Neural-network predictions for known or invented materials (not calculations)

When orthorhombic Ti12Cr6Fe2PtRh3 (Ima2) is calculated with ML-r²SCAN, the reflectance (650 nm) is 57.6 %.
When monoclinic Ba3Y8AlAg4Au2 (C2/m) is calculated with ML-r²SCAN, the reflectance (650 nm) is 54.3 %.
We ran ML-r²SCAN on ScRu3 (P63/mmc) and found that its reflectance (650 nm) is 68.6 %.
When orthorhombic Hf3Ni2Ga9 (Immm) is calculated with ML-r²SCAN, the reflectance (650 nm) is 55.7 %.
We ran ML-r²SCAN on Zr3NiAs2Zn3 (R-3) and found that its reflectance (650 nm) is 50.3 %.
When tetragonal Lu2Ag3Ga4Ge (P-4m2) is calculated with ML-r²SCAN, the reflectance (650 nm) is 60.5 %.
We ran ML-r²SCAN on tetragonal NbVMo2 (P4/mmm) and found that its reflectance (650 nm) is 60.2 %.
We ran ML-r²SCAN+rVV10 on Al6SnBi2 (Amm2) and found that its reflectance (650 nm) is 70.9 %.
When hexagonal LaB5As (P-6) is calculated with ML-r²SCAN, the reflectance (650 nm) is 36.8 %.
We ran ML-r²SCAN on ZrZn8 (I4/mmm) and found that its reflectance (650 nm) is 63.4 %.
When In3IrZn (Cmcm) is calculated with ML-r²SCAN, the reflectance (650 nm) is 60.7 %.
When YRuIrSn (F-43m) is calculated with ML-r²SCAN, the reflectance (650 nm) is 51.9 %.
We ran ML-r²SCAN on tetragonal YLu2ZnC (P4/mmm) and found that its reflectance (650 nm) is 42.0 %.
When orthorhombic YPdSb4 (Immm) is calculated with ML-r²SCAN, the reflectance (650 nm) is 61.9 %.
When orthorhombic Y3Cu6Ga5 (Immm) is calculated with ML-r²SCAN, the reflectance (650 nm) is 58.7 %.
We ran ML-r²SCAN on monoclinic CaPdIr11 (C2/m) and found that its reflectance (650 nm) is 71.8 %.